Estimates, from a fitted model

# ML-estimated band gap [electron volts]; ML-estimated enthalpy of formation [eV atom⁻¹]; ML-estimated melting point [kelvin]; ML-estimated Debye temperature [K]; ML-estimated bulk modulus [GPa]
Ca0.85Mg0.15Tm2Se4 (Fd-3m, #227) | 2.5, -2.08, 1800, 219, 60
Mn3Tm4Ba3S15 | 1.6, -1.86, 1500, 259, 58
InHg4As1.72Br4.28 | 2.0, -0.51, 610, 122, 23
ScK3Te3 | 2.1, -1.30, 1100, 145, 16
Na3TaTe4 (P-43m) | 2.1, -0.71, 710, 89.2, 7.6
BeK2GeTe4 | 1.3, -0.67, 1000, 164, 19
K3V2AsSe11 | 1.3, -0.71, 810, 167, 18
Mn0.9Zn0.1GeN2 | 2.7, -0.41, 1700, 529, 160
V5.8P0.2O13 (C2/m) | 0.9, -2.44, 1500, 513, 140
Hf0.32O4SiZr0.68 | 7.0, -3.54, 2200, 667, 230
Sb8Pb6.3Ba0.7S19 | 1.4, -0.45, 920, 190, 31
GaSeCl7 | 3.3, -0.83, 350, 154, 9
K9CeTe6 | 2.0, -1.30, 1100, 158, 17
ordered Zr0.5Ti0.5S2 | 1.0, -1.59, 1400, 296, 42
CoSi3P2.9Au0.1 | 1.3, -0.38, 1400, 595, 120
Ag2SnAs2S6 | 1.8, -0.27, 760, 203, 30